## amorphous In77Hf23 oxynitride with 46% N
ML-r2SCAN+rVV10 results
remark: a learned potential made the glass
Young's modulus: 114 GPa

## amorphous Fe-B-Si-P (24 at.% B, 15 at.% Si and 9 at.% P, balance Fe)
ML-r2SCAN results
remark: a learned potential made the glass; the modulus is about 15% above a fully relaxed glass's
Young's modulus: 188 GPa

## amorphous B0.224C0.605N0.171:H (24 at.% H, 2.766 g/cm3)
ML-r2SCAN+rVV10 results
remark: a learned potential made the glass
Young's modulus: 464 GPa

## amorphous tantalum lead oxide (Pb/(Ta+Pb) = 0.27)
ML-r2SCAN+rVV10 results
remark: a learned potential made the glass
Young's modulus: 64 GPa

## amorphous Ni3Zr
ML-r2SCAN results
remark: a learned potential made the glass; the modulus is about 15% above a fully relaxed glass's
Young's modulus: 115 GPa

## amorphous Al34N29P27Sr10 oxide
ML-r2SCAN+rVV10 results
remark: a learned potential made the glass
Young's modulus: 66 GPa

## amorphous SiGaBON (19.1 at.% Si, 14 at.% Ga, 9.3 at.% B, 25.9 at.% O and 31.6 at.% N)
ML-r2SCAN+rVV10 results
remark: a learned potential made the glass
Young's modulus: 134 GPa

## amorphous Ti70Hf30 oxide
ML-r2SCAN+rVV10 results
remark: a learned potential made the glass
Young's modulus: 131 GPa

## amorphous strontium germanium oxide (Sr0.78Ge0.22O1.22)
ML-r2SCAN+rVV10 results
remark: a learned potential made the glass
Young's modulus: 56 GPa

## amorphous Si65Ge18P13B4 oxide
ML-r2SCAN+rVV10 results
remark: a learned potential made the glass
Young's modulus: 59 GPa

## amorphous P-H (13 at.% H, balance P, 2.277 g/cm3)
ML-r2SCAN+rVV10 results
remark: a learned potential made the glass
Young's modulus: 65 GPa

## amorphous yttrium hafnium aluminum titanium oxide (Hf/(Y+Hf+Al+Ti) = 0.34, Al/(Y+Hf+Al+Ti) = 0.21, Ti/(Y+Hf+Al+Ti) = 0.11)
ML-r2SCAN+rVV10 results
remark: a learned potential made the glass
Young's modulus: 132 GPa

## amorphous HfMgAlSiON (27.5 at.% Hf, 4 at.% Mg, 3.3 at.% Al, 1.8 at.% Si, 54.4 at.% O and 8.9 at.% N)
ML-r2SCAN+rVV10 results
remark: a learned potential made the glass
Young's modulus: 151 GPa

## amorphous Hf69Ta16Si15 oxide
ML-r2SCAN+rVV10 results
remark: a learned potential made the glass
Young's modulus: 124 GPa

## amorphous zirconium gallium oxide (Zr0.87Ga0.13O1.935)
ML-r2SCAN+rVV10 results
remark: a learned potential made the glass
Young's modulus: 138 GPa

## amorphous Ni36Si32In32 oxide
ML-r2SCAN+rVV10 results
remark: a learned potential made the glass
Young's modulus: 91 GPa

## amorphous Zr76Y18La6 oxide
ML-r2SCAN+rVV10 results
remark: a learned potential made the glass
Young's modulus: 131 GPa

## amorphous Zr-B-Si (24 at.% B and 7 at.% Si, balance Zr)
ML-r2SCAN results
remark: a learned potential made the glass; the modulus is about 15% above a fully relaxed glass's
Young's modulus: 109 GPa

## amorphous Si-Te-Hf (27 at.% Te and 19 at.% Hf, balance Si)
ML-r2SCAN+rVV10 results
remark: a learned potential made the glass
Young's modulus: 58 GPa

## amorphous Co-Fe-P (26 at.% Fe and 26 at.% P, balance Co)
ML-r2SCAN results
remark: a learned potential made the glass; the modulus is about 15% above a fully relaxed glass's
Young's modulus: 167 GPa

## amorphous silicon niobium bismuth oxide (Nb/(Si+Nb+Bi) = 0.39, Bi/(Si+Nb+Bi) = 0.11)
ML-r2SCAN+rVV10 results
remark: a learned potential made the glass
Young's modulus: 57 GPa

## amorphous SiC0.969N1.156 (1.929 g/cm3)
ML-r2SCAN+rVV10 results
remark: a learned potential made the glass
Young's modulus: 119 GPa

## amorphous titanium lead bismuth oxide (Pb/(Ti+Pb+Bi) = 0.41, Bi/(Ti+Pb+Bi) = 0.15)
ML-r2SCAN+rVV10 results
remark: a learned potential made the glass
Young's modulus: 50.8 GPa

## amorphous HfAlBON (18.6 at.% Hf, 12.8 at.% Al, 7.4 at.% B, 49 at.% O and 12.3 at.% N)
ML-r2SCAN+rVV10 results
remark: a learned potential made the glass
Young's modulus: 145 GPa